ML-r2SCAN+rVV10 with HSE06 band edges gives a δ-Ni$_2$Si(100)/orthorhombic NdGaO$_3$(100) stack (remark: this method failed a lab check; 4f levels left out) an electron barrier of 2.0 eV. ML-r2SCAN+rVV10 with HSE06 band edges gives a tetragonal MoSi$_2$(101)/hexagonal CdS(10$\bar{1}$0) stack (remark: this method failed a lab check) an electron barrier of 0.2 eV. ML-r2SCAN+rVV10 with HSE06 band edges predicts that a monoclinic NbSb$_2$(001)/aragonite-type NdBO$_3$(100) stack (remark: this method failed a lab check; 4f levels left out) has an electron barrier of 2.1 eV. ML-r2SCAN+rVV10 with HSE06 band edges predicts that a cubic Fe(110)/SiC(110) (F$\bar{4}$3m) stack, coincidence cell 4 (remark: this method failed a lab check) has an electron barrier of 0.5 eV. ML-r2SCAN+rVV10 with HSE06 band edges gives a cubic FeNi$_3$(110)/GaO(0001) (P6$_3$/mmc) stack (remark: this method failed a lab check) an electron barrier of 0.6 eV. ML-r2SCAN+rVV10 with HSE06 band edges predicts that a rhombohedral Bi(01$\bar{1}$2)/orthorhombic ZnSiN$_2$(100) stack, coincidence cell 2 (remark: this method failed a lab check) has an electron barrier of 2.6 eV. ML-r2SCAN+rVV10 with HSE06 band edges gives a fcc Pd(100)/orthorhombic BaSiN$_2$(010) stack (remark: this method failed a lab check) an electron barrier of 3.6 eV. ML-r2SCAN+rVV10 with HSE06 band edges gives P4/nmm CuMnAs(001) on Pnma Sb2Se3(100) (remark: this method failed a lab check) an electron barrier of 0.5 eV. ML-r2SCAN+rVV10 with HSE06 band edges gives a monoclinic Pt$_3$Si(110)/trirutile MgSb$_2$O$_6$(001) stack (remark: this method failed a lab check) an electron barrier of 0.9 eV. ML-r2SCAN+rVV10 with HSE06 band edges predicts that I4/mcm Mo2B(001) on P-31m CaSb2O6(10-12) (remark: this method failed a lab check) has an electron barrier of 0.3 eV. ML-r2SCAN+rVV10 with HSE06 band edges gives P63/mmc Ti3AlC2(0001) on Pmc21 AlInN2(100) [wurtzite (11-20)] (remark: this method failed a lab check) an electron barrier of 0.2 eV. ML-r2SCAN+rVV10 with HSE06 band edges gives a hexagonal Ru$_2$B$_3$(10$\bar{1}$0)/tetragonal BaAu$_2$O$_4$(110) stack (remark: this method failed a lab check) an electron barrier of 1.3 eV. ML-r2SCAN+rVV10 with HSE06 band edges gives Pm-3m CuAu3(110) on P4/ncc Sr3SiO5(101) (remark: this method failed a lab check) an electron barrier of 3.0 eV. ML-r2SCAN+rVV10 with HSE06 band edges predicts that a fcc Al(110)/cubic AlAs(100) stack (remark: this method failed a lab check) has an electron barrier of 1.1 eV. ML-r2SCAN+rVV10 with HSE06 band edges predicts that a trigonal SiTe$_2$(0001)/ε-GaSe(0001) stack (remark: this method failed a lab check) has an electron barrier of 1.3 eV. ML-r2SCAN+rVV10 with HSE06 band edges predicts that an orthorhombic HfSi(110)/tetragonal MgF$_2$(101) stack (remark: this method failed a lab check) has an electron barrier of 2.6 eV. ML-r2SCAN+rVV10 with HSE06 band edges predicts that a cubic Co$_2$MnSi(110)/cubic ScF$_3$(110) stack (remark: this method failed a lab check) has an electron barrier of 2.5 eV. ML-r2SCAN+rVV10 with HSE06 band edges predicts that an orthorhombic W$_2$C(010)/hexagonal AlN(0001)A stack, coincidence cell 3 (remark: this method failed a lab check) has an electron barrier of 2.6 eV. ML-r2SCAN+rVV10 with HSE06 band edges gives a hcp Er(10$\bar{1}$1)/cubic SrF$_2$(111) stack (remark: this method failed a lab check; 4f levels left out) an electron barrier of 1.4 eV. ML-r2SCAN+rVV10 with HSE06 band edges gives a fcc Ag(111)/benitoite-type BaTiSi$_3$O$_9$(11$\bar{2}$0) stack (remark: this method failed a lab check) an electron barrier of 1.2 eV. ML-r2SCAN+rVV10 with HSE06 band edges gives a trigonal Sb$_2$Te(0001)/monoclinic NdCuS$_2$(001) stack (remark: this method failed a lab check; 4f levels left out) an electron barrier of 0.8 eV. ML-r2SCAN+rVV10 with HSE06 band edges gives a hexagonal V$_2$AlC(0001)/rhombohedral KLuS$_2$(10$\bar{1}$1) stack (remark: this method failed a lab check) an electron barrier of 0.6 eV. ML-r2SCAN+rVV10 with HSE06 band edges gives a hexagonal NbB$_2$(10$\bar{1}$1)/rhombohedral Al$_2$O$_3$(0001) stack (remark: this method failed a lab check) an electron barrier of 4.7 eV. ML-r2SCAN+rVV10 with HSE06 band edges predicts that a 413 MAX phase AlTi$_4$N$_3$(0001)/cubic ZrOS(110) stack (remark: this method failed a lab check) has an electron barrier of 0.6 eV.